Rough figures, taken from calculations and perturbed at random.

With approximate HSE06, the migration barrier Em in the [1 0 0] direction for Ru diffusing interstitially in germania (P42/mnm, rutile, q = +2) is 2.31 eV.
Based on approximate r2SCAN with hybrid band edges, the conduction-band offset ΔEc (La2O3 relative to InP) for a-La2O3/InP (remark: a learned potential made the glass; this method failed its lab check) is estimated at 2.6 eV.
The approximate r2SCAN prediction for the free energy change per solute atom on segregation from the bulk to grain boundaries of Re-doped Al at 550 K is about -0.31 eV.
This section concerns a film of largely disordered NiTl on a-ZrO2, with 4.5 interfacial O atoms per nm² (remark: a learned potential made the glass; doubtful), whose barrier height ΦBp in approximate r2SCAN with HSE06 band edges is 3.9 eV.
